# Surrogate-model predictions for materials that may not exist (not calculations)

ML-HSE predicts that Ba4CaTe5 (I4/mmm) has an estimated band-gap energy of 2.16 eV.

ML-DD-r2SCANH with spin-orbit coupling gives KTlCaO3 (C2/c) an estimated band-gap energy of 3.37 eV.